In place of calculations or measurements, all entries below give a machine-learned model's estimate of what the named method would yield. Some random noise has been added.

Q: What is the ML-predicted HSE06 pair stabilization energy (energy saved by combining two neutral defects into a neutral complex) for S at an interstitial site with Al substituting for Si as its nearest neighbour in silicon? A: 0.88 eV.
System: the first-neighbour pair formed by one Sr atom in place of a host Ge atom and B at a site normally held by Si in SiGe (F-43m); functional: ML-predicted HSE06; neutral-pair binding energy (positive when the pair is more stable than its separate neutral parts): 1.0 eV.
Question: For a single La atom replacing Si adjacent to a substitutional Ru atom in silicon, what is the neutral-pair binding energy (positive when the pair is more stable than its separate neutral parts) in ML-predicted HSE06? Answer: 2.2 eV.
Method: ML-predicted HSE06; property: complex binding energy (sum of the two neutral formation energies minus that of the neutral pair); structure: one Mg atom in place of a host Ge atom immediately neighbouring Co on the Ge sublattice in SiGe (F-43m); value: 0.7 eV.
Going by ML-predicted HSE06, the interstitial detachment energy (cost of moving the added interstitial far from the cluster, all species neutral) for the complex formed when the S interstitial joins a vacancy with one Zn on neighbouring lattice sites in silicon should be 5.5 eV.
